Estimated by a model fitted to DFT

ML-DFT-HSE06 gives the fluorine-tungsten pair (F_O–W_Ti) in anatase titania (I41/amd, No. 141) an E_b (F_O^{•} + W_Ti^{••} -> (F_O-W_Ti)^{•••}, positive means attraction) of -0.31 eV.